Estimates, from a fitted model

ML-estimated characteristic Debye temperature [K]:
N0.99Ti0.01: 105
CaTbCr2O8: 403
Na2In2SiSe6 (space group Cc): 177
Ce2Sb7 (space group P6_3/mmc): 204
Zr2Ni0.27Fe0.73: 248
Rh3Ge7 (space group Cmcm): 368
HfNbTiPtZr: 250
TaPd2Ge: 184
TaFeSiRu: 401
Ru0.6Rh0.4: 502
Na2CdGe (space group P6_3/mmc): 225
Sc2Ge9B36Ga: 780
Nb0.96Mo0.04: 273
TlReTeO3: 171
AuPSe3.2S0.8 (space group P-1): 136
Rh6Mo6Sb: 372
Ca3Al4Cu4: 370
LaNi4As12: 351
Cu8SrTe5: 199
NaTe2Ni2: 176
PtFeS: 276
LuSiPd: 279
LiEu3Zn6FeSb7: 216
Sr3ZrBi5: 161